# Values estimated by a neural network for real and hypothetical materials (not calculations)

1. MgLiNa2B6C6 (P312, #149): ML-DFT-PBEsol K0 131 GPa
2. Cd6Ni2CuN3 (R-3): ML-DFT (r2SCAN) K0 99 GPa
3. Co4YLa3O12 (P-1, #2): ML-r2SCAN+U K0 191 GPa
4. HgGeO4 (P2/c, #13): ML-r2SCAN+U K0 119 GPa
5. CdRuY4 (F-43m, #216): ML-DFT (r2SCAN) K0 63 GPa
6. Sc8Zn2B (C2/m): ML-DFT (r2SCAN) K0 67 GPa
7. Hf8O5 (P-4m2, #115): ML-DFT (r2SCAN) K0 190 GPa
8. PtRuSc4La2 (Amm2, #38): ML-DFT (r2SCAN) K0 59 GPa
9. BeHgS2 (C2): ML-DFT (r2SCAN) K0 73 GPa
10. Ta2PdSc (Amm2): ML-DFT (r2SCAN) K0 154 GPa
11. Sc5Rh2In4 (Pbam): ML-DFT (r2SCAN) K0 90 GPa
12. Co3AlNb2 (Cmcm, #63): ML-DFT (r2SCAN) K0 183 GPa
13. Pt3Na (R-3m, #166): ML-DFT (r2SCAN) K0 162 GPa
14. LaB2Si2 (P4/mbm, #127): ML-DFT (r2SCAN) K0 129 GPa
15. Rh3W5 (C2/m, #12): ML-DFT (r2SCAN) K0 313 GPa
16. W7Zr2 (P-31m): ML-DFT (r2SCAN) K0 245 GPa
17. Rb2Ag2Ni(SCN)6·2H2O (P21/c): ML-r2SCAN+rVV10 K0 18.6 GPa
18. Bi2Cd2Ca3Sb4Se8 (P212121, #19): ML-DFT (r2SCAN) K0 34.3 GPa
19. Au3Hf5SrK5O15 (P-62m, #189): ML-DFT (r2SCAN) K0 105 GPa
20. MgP4O6Cl10 (P-1, #2): ML-DFT (r2SCAN) K0 8.2 GPa
21. AlIr2Zn2 (Immm, #71): ML-DFT (r2SCAN) K0 180 GPa
22. RhLaSi (P4/nmm, #129): ML-DFT (r2SCAN) K0 65 GPa
23. Ga3Sc3LuYN8 (P64, #172): ML-DFT (r2SCAN) K0 172 GPa
24. Fe2SrBaO5 (P3m1, #156): ML-r2SCAN+U+rVV10 K0 110 GPa